Machine-learning estimates, not calculations

- wurtzite AlN [P63mc], Al atom occupying a N site paired with a Mg atom occupying an Al site: surrogate HSE06 (remark: shallow levels aren't counted) 0/-1 transition level relative to the CBM (downward) 1.67 eV
- cubic BAs, Si at a B site paired with a Ta atom occupying a B site: surrogate HSE06 (remark: shallow levels aren't counted) +3/+2 level below the conduction band minimum 1.6 eV
- 4H-SiC [P63mc], B in place of one C atom next to In at a Si site: estimated HSE06 (remark: shallow levels aren't counted) CBM-referenced depth of ε(0/-1) 2.02 eV
- ceria (CeO2) [Fm-3m], one Mn atom in an interstitial position adjacent to the Ga_Ce substitutional defect: surrogate HSE06 (remark: shallow levels aren't counted) distance of the +5/+4 level below the conduction band 3.09 eV
- wurtzite GaN, complex of a single As atom replacing N and Cu occupying one Ga site at nearest-neighbour separation: surrogate HSE06 (remark: shallow levels aren't counted) -1/-2 thermodynamic level below the CBM 0.93 eV
- h-BN [P63/mmc], Cu_B-Re_B complex: surrogate HSE06 (remark: shallow levels aren't counted) transition level below conduction band (0/-1) 1.94 eV
- HfZrO4 [Pc], Ca on Hf's site next to La on Hf's site, an ordered alloy: surrogate HSE06 (remark: shallow levels aren't counted) energy of the +2/+1 transition below the conduction band bottom 5.25 eV
- zinc-blende GaAs [F-43m], interstitial Cu next to interstitial H: ML-predicted HSE06 (remark: shallow levels aren't counted) CBM-referenced depth of ε(+2/0) 0.98 eV